| Formula | Space group | Theory | Estimated absorption onset energy minus bandgap [eV] |
|---|---|---|---|
| KSrLaBr6 | P-31c | ML-r2SCAN+rVV10 shifted to the HSE06 gap | 0.095 |
| C20H22N8Pd | P-1 | ML-r2SCAN shifted to the HSE06 gap | 0.083 |